Machine-learning estimates, not calculations

| crystal | theory | work of separation [J m-2] |
|---|---|---|
| film of antifluorite Rh₂P(111) on hexagonal Sr(101̄1) | estimated r2SCAN+rVV10 | 2.1 |